# Surrogate-model predictions for materials that may not exist (not calculations)

Calculations on ZnSe/Hg0.125Zn0.5Cd0.375S on GaAs(001) with ML-HSE06 + SOC (remark: this method failed a lab check) yield a valence band lineup (ZnSe measured from Hg0.125Zn0.5Cd0.375S) of 0.5 eV.
Calculations on the interface of AlGaP (81.25% Al) with InGaP (50% In) on a (001) GaAs substrate with ML-HSE06 + SOC (remark: this method failed a lab check) yield a valence band lineup (Al0.8125Ga0.1875P measured from In0.5Ga0.5P) of -0.3 eV.
With ML-HSE06 + SOC, we obtain for Al0.9375Ga0.0625As/In0.5Al0.5As0.375P0.625 on InP(001) (remark: this method failed a lab check) a valence band lineup (Al0.9375Ga0.0625As measured from In0.5Al0.5As0.375P0.625) of 0.1 eV.
Calculations on the interface of InP with InGaAs (62.5% In) on a (110) InAs substrate with ML-HSE06 + SOC (remark: this method failed a lab check) yield a valence band lineup (InP measured from In0.625Ga0.375As) of -0.4 eV.
Calculations on In0.4375Ga0.5625As/In0.75Al0.25P on InP(110) with ML-HSE06 + SOC (remark: this method failed a lab check) yield a valence band lineup (In0.4375Ga0.5625As measured from In0.75Al0.25P) of 0.5 eV.
Calculations on the interface of In0.1875Al0.8125As0.5625P0.4375 with InAlP (18.75% In) on a (001) InP substrate with ML-HSE06 + SOC (remark: this method failed a lab check) yield a valence band lineup (In0.1875Al0.8125As0.5625P0.4375 measured from In0.1875Al0.8125P) of 0.1 eV.
Calculations on the interface of GaAsSb (62.5% Sb) with In0.5Al0.1875Ga0.3125As on a (110) GaSb substrate with ML-HSE06 + SOC (remark: this method failed a lab check) yield a valence band lineup (GaAs0.375Sb0.625 measured from In0.5Al0.1875Ga0.3125As) of 0.5 eV.
Calculations on the interface of Al0.0625Ga0.9375As0.4375Sb0.5625 with ZnSe on a (001) Si0.375Ge0.625 substrate with ML-HSE06 + SOC (remark: this method failed a lab check) yield a valence band lineup (Al0.0625Ga0.9375As0.4375Sb0.5625 measured from ZnSe) of 1.6 eV.